Estimates for ideal, clean interfaces

the ScRh<sub>3</sub>(110)/HfW<sub>2</sub>(111) interface was studied in estimated r2SCAN+rVV10, where its work of separation per unit area equals 6.05 J/m2.
Within estimated r2SCAN+rVV10, R-3m TlBiTe2(01-12) on Fm-3m Li3Sb(111) is found to have a work of separation per unit area of 0.57 J/m2.
Within estimated r2SCAN+rVV10, the BaGeF<sub>6</sub>(01-12)/cubic CuI(110) interface is found to have a work of separation per unit area of 0.2 J/m2.
C2/c Nb2O5(001) on F-43m ThNiSn(110) was studied in estimated r2SCAN+rVV10, where its work of separation per unit area equals 1.95 J/m2.
Within estimated r2SCAN+rVV10, the BaSiO<sub>3</sub>(001)/InGaN<sub>2</sub>(010) [wurtzite (10-10)] interface is found to have a work of separation per unit area of 1.5 J/m2.
the NbC(100)/Ge(110) interface was studied in estimated r2SCAN+rVV10 (remark: this method failed a lab check: work of separation), where its work of separation per unit area equals 1.3 J/m2.
the interface between Sb(0001) and CaMoO<sub>4</sub>(112) was studied in estimated r2SCAN+rVV10 (remark: this method failed a lab check: a work of adhesion's change between two substrates), where its interface separation energy equals 0.3 J/m2.
Within estimated r2SCAN+rVV10, the FeAl<sub>6</sub>(100)/InGaSb<sub>2</sub>(112) [zincblende (110)] interface (remark: this method failed a lab check: work of separation) is found to have a work of separation per unit area of 1.24 J/m2.
Within estimated r2SCAN+rVV10, the MgF<sub>2</sub>(101)/Mg<sub>2</sub>Sn(111) interface is found to have a work of separation per unit area of 0.56 J/m2.
Within estimated r2SCAN+rVV10, the AlB<sub>2</sub>(10-12)/Ti<sub>5</sub>Se<sub>4</sub>(110) interface is found to have a work of separation per unit area of 1.31 J/m2.
the Tm(0001)/CsS(011) interface was studied in estimated r2SCAN+rVV10 (remark: this method failed a lab check: work of separation), where its work of separation per unit area equals 1.33 J/m2.
Within estimated r2SCAN+rVV10, the V<sub>3</sub>Sn(111)/Gd<sub>2</sub>BiO<sub>2</sub>(101) interface is found to have a work of separation per unit area of 2.48 J/m2.
the MnPd(001)/Ti<sub>3</sub>InN(110) interface was studied in estimated r2SCAN+rVV10, where its work of separation per unit area equals 3.86 J/m2.
Within estimated r2SCAN+rVV10, the MgO<sub>2</sub>H<sub>2</sub>(0001)/SmSI(0001) interface is found to have a work of separation per unit area of 0.17 J/m2.
the HfRu(100)/BaMg<sub>2</sub>Bi<sub>2</sub>(0001) interface was studied in estimated r2SCAN+rVV10 (remark: this method failed a lab check: work of separation), where its work of separation per unit area equals 2.42 J/m2.
Within estimated r2SCAN+rVV10, the tetragonal ZrO<sub>2</sub>(101)/KSmS<sub>2</sub>(0001) interface is found to have a work of separation per unit area of 0.27 J/m2.
Within estimated r2SCAN+rVV10, the Pt(111)/LaH<sub>2</sub>(110) interface is found to have a work of separation per unit area of 2.87 J/m2.
Within estimated r2SCAN+rVV10, the Rh(100)/KInTe<sub>2</sub>(110) interface (remark: this method failed a lab check: work of separation) is found to have a work of separation per unit area of 2.15 J/m2.
the interface between Pb(111) and ZrC(001) was studied in estimated r2SCAN+rVV10 (remark: this method has passed no lab check, and failed one on pairs that react), where its interface separation energy equals 1.27 J/m2.
the V<sub>3</sub>S(100)/NbO(100) interface was studied in estimated r2SCAN+rVV10, where its work of separation per unit area equals 3.5 J/m2.
the Y<sub>3</sub>Ge<sub>5</sub>(001)/ZrSe<sub>3</sub>(001) interface was studied in estimated r2SCAN+rVV10 (remark: this method failed a lab check: work of separation), where its work of separation per unit area equals 0.44 J/m2.
the V(110)/MgGeN<sub>2</sub>(100) interface was studied in estimated r2SCAN+rVV10 (remark: this method failed a lab check: work of separation), where its work of separation per unit area equals 3.24 J/m2.
Within estimated r2SCAN+rVV10, the Ti<sub>3</sub>AlN(100)/LiRhO<sub>2</sub>(10-14) interface (remark: this method failed a lab check: work of separation) is found to have a work of separation per unit area of 4.18 J/m2.
the Cu<sub>3</sub>Al(100)/LiTl(100) interface was studied in estimated r2SCAN+rVV10, where its work of separation per unit area equals 1.65 J/m2.
Within estimated r2SCAN+rVV10, the interface between Al(001) and NbC(001) (remark: this method has passed no lab check, and failed one on pairs that react) is found to have an interface separation energy of 1.7 J/m2.
P-3m1 TiSe2(0001) on P4/nmm TaMoN(001) was studied in estimated r2SCAN+rVV10, where its work of separation per unit area equals 1.39 J/m2.
Within estimated r2SCAN+rVV10, the Pd(111)/hexagonal La(0001) interface is found to have a work of separation per unit area of 4.27 J/m2.
the SrMg(111)/SrAg<sub>5</sub>(11-21) interface was studied in estimated r2SCAN+rVV10, where its work of separation per unit area equals 1.57 J/m2.
the Nb(110)/Ho<sub>2</sub>O<sub>2</sub>Se(0001) interface was studied in estimated r2SCAN+rVV10 (remark: this method failed a lab check: work of separation), where its work of separation per unit area equals 2.07 J/m2.
Within estimated r2SCAN+rVV10, the NbP(001)/YPd<sub>3</sub>(110) interface is found to have a work of separation per unit area of 3.86 J/m2.
Within estimated r2SCAN+rVV10, P4/mmm NbIr(110) on Pbam Ru5Si3(110) is found to have a work of separation per unit area of 5.63 J/m2.
Fm-3m Ca(111) on Fm-3m SrTe(100) was studied in estimated r2SCAN+rVV10 (remark: this method failed a lab check: work of separation), where its work of separation per unit area equals 0.6 J/m2.